# Estimates from a network trained on simulations for known or invented materials (not calculations)

We ran ML-r2SCAN on Sr5Li2Ca2In2 (#43) and found that its elastic stiffness constant C13 is 10 GPa. We ran ML-r2SCAN+rVV10 on CsAsSe2 (#14) and found that its elastic stiffness constant C13 is 11 GPa.